Surrogate-model predictions

- tetragonal TmOI(001) with an orthorhombic Sb₂S₃(101) overlayer: ML-estimated r2SCAN+rVV10 work of separation 0.19 J/m²
- A15 Nb₃Te(110) with a tetragonal NbPd₃(112) overlayer: ML-estimated r2SCAN+rVV10 work of separation 4.4 J/m²
- body-centered tetragonal In(110) with a fcc Ac(110) overlayer: ML-estimated r2SCAN+rVV10 work of separation 2.03 J/m²
- cubic GaN(110) with a tetragonal CuAu(110) overlayer: ML-estimated r2SCAN+rVV10 (remark: this method failed a lab check: work of separation) work of separation 1.77 J/m²
- tetragonal TiAl(101) with a cubic MgAu(110) overlayer: ML-estimated r2SCAN+rVV10 work of separation 2.38 J/m²
- rhombohedral PdCoO₂(0001) with a hexagonal Mg(10-11) overlayer: ML-estimated r2SCAN+rVV10 work of separation 4.8 J/m²
- Pm-3m AuZn(111) on Pm-3m Cu3Au(110): ML-estimated r2SCAN+rVV10 work of separation 2.84 J/m²
- monoclinic BiS₂(10-1) with an orthorhombic Pd₃Te₂(110) overlayer: ML-estimated r2SCAN+rVV10 (remark: this method failed a lab check: work of separation) work of separation 1.11 J/m²
- cubic LuRh₂(111) with an orthorhombic BaAg₂(011) overlayer: ML-estimated r2SCAN+rVV10 work of separation 2.32 J/m²
- monoclinic MnPS₃(001) with a Chevrel-phase Mo₃Te₄(10-11) overlayer: ML-estimated r2SCAN+rVV10 (remark: this method failed a lab check: work of separation) work of separation 0.22 J/m²
- tetragonal Ir₃Si(001) with an orthorhombic ZrGe₂(001) overlayer: ML-estimated r2SCAN+rVV10 work of separation 4.07 J/m²
- C15 ZrW₂(100) with a rhombohedral Bi(0001) overlayer: ML-estimated r2SCAN+rVV10 work of separation 2.58 J/m²
- 1T-PtTe₂(0001) with a cubic Co₂MnSi(111) overlayer: ML-estimated r2SCAN+rVV10 work of separation 2.51 J/m²
- Fm-3m Au(100) on P6/mmm BaAg5(0001): ML-estimated r2SCAN+rVV10 work of separation 2.43 J/m²
- Pnnm CrB4(100) on Pnma Cr3C2(001): ML-estimated r2SCAN+rVV10 work of separation 6.84 J/m²
- hexagonal Ta₅N₆(0001) with a cubic TiW(110) [bcc (110)] overlayer: ML-estimated r2SCAN+rVV10 work of separation 2.7 J/m²
- orthorhombic Sr₃P₄(010) with a C49 ZrSi₂(001) overlayer: ML-estimated r2SCAN+rVV10 (remark: this method failed a lab check: work of separation) work of separation 1.07 J/m²
- hexagonal Zn(0001) with a L12 ThRh₃(111) overlayer: ML-estimated r2SCAN+rVV10 work of separation 2.75 J/m²
- I4/mmm Ba2PbO4(112) on Cmc21 K2S3(110): ML-estimated r2SCAN+rVV10 work of separation 0.68 J/m²
- P21/m MoTe2(001) on R-3m RbLuSe2(10-14): ML-estimated r2SCAN+rVV10 (remark: this method failed a lab check: work of separation) work of separation 0.34 J/m²
- hexagonal Cr₂AlC(10-10) with a cubic CoGa(110) overlayer: ML-estimated r2SCAN+rVV10 work of separation 2.47 J/m²
- tetragonal SnO(001) with a tetragonal SrO₂(001) overlayer: ML-estimated r2SCAN+rVV10 work of separation 0.25 J/m²
- L12 ScRh₃(110) with an orthorhombic NiGe(001) overlayer: ML-estimated r2SCAN+rVV10 work of separation 4.06 J/m²
- P21/c SrBiO3(010) on Pm-3m Mg3NF3(100): ML-estimated r2SCAN+rVV10 work of separation 1 J/m²
- monoclinic Ni₅Ge₃(100) with a hexagonal SrPd₅(0001) overlayer: ML-estimated r2SCAN+rVV10 work of separation 3.4 J/m²
- R32 Ni3Se2(10-11) on Pnnm CuSe2(101): ML-estimated r2SCAN+rVV10 work of separation 0.7 J/m²
- tetragonal V₈N(100) with an orthorhombic Ru₂Si(010) overlayer: ML-estimated r2SCAN+rVV10 work of separation 6.04 J/m²
- tetragonal HfO₂(100) with a cubic HfB₁₂(100) overlayer: ML-estimated r2SCAN+rVV10 (remark: this method failed a lab check: work of separation) work of separation 1.99 J/m²
- kesterite Cu₂ZnSnS₄(100) with an orthorhombic YGe(001) overlayer: ML-estimated r2SCAN+rVV10 (remark: this method failed a lab check: work of separation) work of separation 1.54 J/m²
- cubic Ta₃Al₂C(100) with a hexagonal AuSn(10-11) overlayer: ML-estimated r2SCAN+rVV10 work of separation 2.77 J/m²
- cubic YZn(110) with a tetragonal MoO₂(001) overlayer: ML-estimated r2SCAN+rVV10 work of separation 3.25 J/m²
- cubic GaN(100) with a hexagonal HfB₂(10-11) overlayer: ML-estimated r2SCAN+rVV10 (remark: this method failed a lab check: work of separation) work of separation 4.72 J/m²